Surrogate-model predictions for materials that may not exist (not calculations):

Q: What does ML-r2SCAN+rVV10 give for W(110) on BaO(110) (rock salt structure) (remark: this method failed a lab check)?
A: The work of separation is 1.75 J/m².

Task: estimate the ML-DFT-r2SCAN result for a stack with a mixed oxide of scandium (75%) and lanthanum (25%) between amorphous SiO2 and amorphous HfO2 (remark: a learned potential made the glass; this method failed a lab check; the HfO2 is largely crystalline).
Answer: threshold shift -0.282 V